Output of a DFT surrogate for possibly hypothetical materials (not calculations).

ML-HSE06 gives C12H16N2O5 [P-1] a predicted least direct gap of 4.2 eV.

ML-r²SCAN predicts that CoPd$_{2}$Sr$_{8}$ [No. 12] has a states at Fermi level of 0.59 per eV per atom.

ML-r²SCAN predicts that Bi$_{4}$MoPd$_{5}$Y [No. 23] has a wavelength (dip in reflectance) of 490 nm.

ML-r²SCAN gives Sb4SrCa4 [Cm] a Poisson ratio of 0.26.